Values estimated by a neural network for real and hypothetical materials:

ML-r2SCAN run on Cu2Au7Al2 (C2/m) finished: imaginary part of the interband dielectric function at 5 eV = 5.03
ML-r2SCAN run on SrRhPtCo (Cm) finished: imaginary part of the interband dielectric function at 5 eV = 5.08
ML-r2SCAN run on LaMg2Si6 (P4/mmm) finished: imaginary part of the interband dielectric function at 5 eV = 7.63
ML-r2SCAN run on LaAu4Rh3 (I-42d) finished: imaginary part of the interband dielectric function at 5 eV = 7.60
ML-r2SCAN run on Ti3Zn4Ru (R-3m) finished: imaginary part of the interband dielectric function at 5 eV = 9.8
ML-r2SCAN run on Fe4NiPd4 (I4/mmm) finished: imaginary part of the interband dielectric function at 5 eV = 5.50
ML-r2SCAN run on Sr8Ca24VPt3 (I4/mmm) finished: imaginary part of the interband dielectric function at 5 eV = 2.29
ML-r2SCAN run on Mg2InIr (P2_1/m) finished: imaginary part of the interband dielectric function at 5 eV = 6.31